Estimates, from a fitted model

# ML-estimated lattice constant a [Å]; ML-estimated room-temperature thermal conductivity [W/(m K)]
C1 Dy3 Ga1 (Pm-3m, no. 221), 4.71 2.56
O9 Rb2 Si4 (P-3c1, no. 165), 7.3 2.95
Al3 Ge2 Rh1 Y3 (P-62m, no. 189), 6.9 13.5
Al67 Cu5 W28 (I4/mmm, no. 139), 3.90 21.2
Ga5 Rh1 Y1 (P4/mmm, no. 123), 4.27 34.1
NdPdZnAs2 (P-3m1), 4.16 8.7
NaAl3H6S2O14 (R-3m), 7.1 3.51
GdRh3 (Pm-3m), 4.01 23.8
Al1 Ni2 Pb3 (Fd-3m, no. 227), 7.8 19.3
Ir1 Li2 P1 (F-43m, no. 216), 5.91 14.0
Ag1 Cd1 Ho4 (F-43m, no. 216), 10.8 8.0
NaMn (Fd-3m), 5.98 16.4
PbPO2Br (I4/mmm), 5.11 0.95
F1 Fe1 Se1 (P4/nmm, no. 129), 4.21 4.04
Ag7 Nb3 (I-43m, no. 217), 5.90 32.9
Ge2 Nd6 Ni1 O14 (P6<sub>3</sub>, no. 173), 9.2 1.58
H1 N2 Nb1 (R-3m, no. 166), 3.77 9.1
Hf<sub>6</sub>Pd<sub>0.72</sub>Al<sub>6.28</sub> (R-3m, no. 166), 5.25 17.7
Ba1 F1 Ga1 Sn1 (P3m1, no. 156), 4.46 3.74
Zn<sub>0.96</sub>Mn<sub>0.04</sub>Cr<sub>2</sub>O<sub>4</sub> (Fd-3m, no. 227), 8.5 8.2
Mg0.55Cd0.45CO3 (R-3c), 4.80 3.99
Na2V2As2O (I4/mmm), 3.83 3.10
Na2 O12 Sr1 Ta4 (P4/nbm, no. 125), 6.9 1.75
C3 Cr2 Li1 O8 (F-43m, no. 216), 7.9 4.34
Cr6 Sn6 Y1 (P6/mmm, no. 191), 5.52 3.00
Ag2 Fe1 Ge1 Se4 (I-42m, no. 121), 5.83 0.61
Ce4 H4 Rh1 (I4/m, no. 87), 8.6 1.95
Ga12 W1 (Im-3, no. 204), 8.0 17.7
As1 Fe3 O7 (R3m, no. 160), 7.5 5.5
LaZnTe (P-62m), 5.03 7.7
Zr<sub>0.83</sub>Ti<sub>0.17</sub>Zn<sub>2</sub> (Fd-3m, no. 227), 8.0 18.0
Fe1 Ni1 Sr1 (P2<sub>1</sub>3, no. 198), 6.4 11.2